Estimated by a model fitted to DFT

Task: estimate the ML-predicted hybrid DFT (HSE06) result for the (S_C + S_C) complex in 4H-carborundum.
Answer: binding energy of the complex (Fermi level in the middle of the gap, positive if bound) -1.72 eV

Task: estimate the ML-hybrid DFT (HSE06) result for the (Te_O + Nb_Al) complex in theta-aluminium oxide.
Answer: binding energy of the complex (Nb_Al (q = +2) + Te_O (q = +2) → (Nb_Al–Te_O) (q = +4), positive if bound) -0.92 eV

Q: What does ML-hybrid DFT (HSE06) give for the (Si_i + Co_i) complex in c-elemental silicon?
A: The binding energy of the complex (Fermi level at the valence band maximum, positive if bound) is -0.28 eV.

Q: What does estimated DFT (r2SCAN) give for Re interstitial migration in cubic indium sesquioxide (space group Ia-3) (bixbyite, +3 charge state)?
A: The migration barrier is 1.93 eV.

Q: What does ML-estimated hybrid DFT (HSE06) give for the (Ti_Zr + Al_Hf) complex in monoclinic hafnium zirconate (space group Pc) (alloy in an ordered configuration)?
A: The binding energy of the complex (neutral defects, positive if bound) is 0.18 eV.

Task: estimate the ML-estimated hybrid DFT (HSE06) result for a vanadium interstitial defect neighboring substitutional Sc on the Zr site in monoclinic zirconium oxide (space group P21/c).
Answer: binding energy of the complex (Sc_Zr (q = -1) + vanadium_i (q = +1) → (Sc_Zr–vanadium_i) (q = 0), positive if bound) 0.51 eV

Q: What does estimated hybrid DFT (HSE06) give for the (Zn_Ge + Sn_Ge) complex in diamond-cubic germanium (remark: shallow levels aren't counted)?
A: The (−/2−) charge transition level above the VBM is 0.18 eV.

Task: estimate the ML-estimated hybrid DFT (HSE06) result for interstitial C next to interstitial F in alpha-quartz SiO2 (space group P3221).
Answer: binding energy of the complex (C_i (q = -2) + F_i (q = -1) → (C_i–F_i) (q = -3), positive if bound) -0.64 eV

Q: What does ML-predicted hybrid DFT (HSE06) give for the (N_i + Na_Ga) complex in wurtzite gallium mononitride?
A: The binding energy of the complex (neutral defects, positive if bound) is 3.63 eV.

Task: estimate the ML-predicted hybrid DFT (HSE06) result for the (Li_i + Cd_Al) complex in wurtzite aluminium nitride.
Answer: binding energy of the complex (Cd_Al (q = 0) + Li_i (q = +1) → (Cd_Al–Li_i) (q = +1), positive if bound) 0.28 eV

Task: estimate the ML-estimated hybrid DFT (HSE06) result for the (N_O + C_O) complex in β-gallia (space group C2/m) (remark: shallow levels aren't counted).
Answer: (3+/+) charge transition level above the VBM 2.63 eV

Q: What does ML-predicted hybrid DFT (HSE06) give for the (H_i + V_Si) complex in sinoite (disilicon dinitride oxide)?
A: The binding energy of the complex (V_Si (q = -2) + H_i (q = +1) → (V_Si–H_i) (q = -1), positive if bound) is 3.95 eV.

Q: What does ML-estimated hybrid DFT (HSE06) give for As on Zn's site next to interstitial vanadium (V, which isn't a vacancy) in InGaZnO4 (space group P2/m) (an ordered alloy) (remark: shallow levels aren't counted)?
A: The (3+/2+) charge transition level above the VBM is 1.84 eV.

Q: What does ML-hybrid DFT (HSE06) give for the (Si_Y + P_O) complex in bixbyite yttrium(III) oxide (remark: shallow levels aren't counted)?
A: The (8+/6+) charge transition level below the CBM is 5.03 eV.

Q: What does ML-hybrid DFT (HSE06) give for the (Zn_Mg + Sc_Mg) complex in cubic magnesium monoxide (space group Fm-3m) (remark: shallow levels aren't counted)?
A: The (0/−) charge transition level above the VBM is 6.3 eV.

Task: estimate the estimated hybrid DFT (HSE06) result for the (V_O + C_O) complex in cassiterite (tin(IV) oxide) (remark: shallow levels aren't counted).
Answer: (4+/2+) charge transition level above the VBM 1.63 eV

Task: estimate the ML-hybrid DFT (HSE06) result for W on Hf's site next to interstitial Co in HfO2 (space group Pca21).
Answer: binding energy of the complex (W_Hf (q = +2) + Co_i (q = +1) → (W_Hf–Co_i) (q = +3), positive if bound) 0.1 eV

Q: What does ML-estimated hybrid DFT (HSE06) give for the (Cr_i + Ge_B) complex in hexagonal boron nitride (remark: shallow levels aren't counted)?
A: The (+/0) charge transition level below the CBM is 2.22 eV.

Task: estimate the ML-predicted hybrid DFT (HSE06) result for Ga on La's site next to a vacancy of O in hexagonal La2O3 (space group P-3m1) (remark: shallow levels aren't counted).
Answer: (−/2−) charge transition level below the CBM 0.84 eV

Task: estimate the surrogate hybrid DFT (HSE06) result for the (Ti_B + O_As) complex in cubic boron monoarsenide (remark: shallow levels aren't counted).
Answer: (+/0) charge transition level above the VBM 0.5 eV

Q: What does ML-predicted hybrid DFT (HSE06) give for the (Ni_i + Be_Zn) complex in B4 zinc monoxide (remark: shallow levels aren't counted)?
A: The (+/0) charge transition level above the VBM is 2.33 eV.

Q: What does ML-predicted DFT (r2SCAN) give for Pd interstitial migration in cubic zinc telluride (space group F-43m) (zinc-blende, +2 charge state)?
A: The migration barrier is 0.64 eV.

Task: estimate the ML-hybrid DFT (HSE06) result for the (Zn_Ge + Na_Ge) complex in rutile germanium oxide (space group P42/mnm).
Answer: binding energy of the complex (Na_Ge (q = -1) + Zn_Ge (q = -2) → (Na_Ge–Zn_Ge) (q = -3), positive if bound) 0.03 eV

Task: estimate the surrogate hybrid DFT (HSE06) result for Hf on Al's site next to Se on As's site in zinc-blende AlAs (space group F-43m).
Answer: binding energy of the complex (Hf_Al (q = 0) + Se_As (q = +1) → (Hf_Al–Se_As) (q = +1), positive if bound) 0.26 eV